Machine-learning estimates, not calculations

Q: What does ML-predicted HSE06 give for Zr on Al's site next to interstitial Cu in θ-Al2O3 in C2/m?
A: The binding energy E_b (Zr_Al^{•} + Cu_i^{••} -> (Zr_Al-Cu_i)^{•••}, isolated defects minus complex) is -0.91 eV.

Task: estimate the surrogate HSE06 result for a nitrogen interstitial defect complexed with a manganese interstitial defect (N_i–Mn_i) in Si.
Answer: binding energy E_b (n-type limit, E_F = E_c, isolated defects minus complex) 2.19 eV

Task: estimate the estimated HSE06 result for the oxygen self-interstitial complexed with an indium substitutional on hafnium (O_i–In_Hf) in ferroelectric orthorhombic HfO2.
Answer: binding energy E_b (Fermi level at the host's own trapped hole's level, isolated defects minus complex) 0.47 eV